Provenance: each value below was estimated by a machine-learned model emulating the named method, and none was calculated or measured. Some random noise has been added.

The value we adopt for the ML-estimated HSE06 stepwise interstitial binding energy of the complex formed when the Hf interstitial joins a vacancy whose nearest neighbours include two Si in germanium (remark: all defects neutral) is 3.58 eV.
For Se on the Si sublattice sitting between the EuSi2 film and the SiGe(001) surface (remark: an idealized interface), ML-estimated r2SCAN gives the segregation energy as -1.2 eV.
For a system consisting of Zn at a site normally held by Sc and one S atom in place of a host O atom side by side in Sc2O3, the ML-estimated HSE06 binding energy (energy released when two neutral defects form a neutral pair) is 1.52 eV.
The work of separation after relaxation for the interface between In(101) and SrO(001) (rock salt structure) containing 13.5 atoms/nm² of Mg (remark: this method failed a lab check: a work of adhesion's change between two substrates), according to ML-estimated r2SCAN+rVV10, is 1.4 J/m².
The ML-estimated HSE06 number for the interstitial-to-cluster binding energy of B at an interstitial site added to the vacancy-dopant cluster SV in germanium (remark: all defects neutral) is about 4.10 eV.
The work of separation for Cr(110) on CrB-type YSi(111) with O impurities at 9.6e14 cm⁻² between them (remark: this method has passed no lab check, and failed one on pairs that react), according to ML-estimated r2SCAN+rVV10, is 2.24 J/m².
If ML-estimated HSE06 is used for Ag occupying one Ge site with interstitial Co as its nearest neighbour in Ge, the resulting binding energy (energy released when two neutral defects form a neutral pair) is 1.4 eV.
Next is Au(111) on rock salt-type TiN(110) with 6.6 Cl atoms per square nanometre trapped beneath the film (remark: this method has passed no lab check, and failed one on pairs that react), where ML-estimated r2SCAN+rVV10 puts the interfacial work of separation at 0.3 J/m2.
For Os(0001) on B-ended aluminium diboride-type NbB2(0001) with 6.9e14 N atoms per square centimetre where the two meet (remark: this method has passed no lab check, and failed one on pairs that react), the ML-estimated r2SCAN+rVV10 relaxed work of separation (impurity left on the energetically preferred surface) is 2.22 J/m².
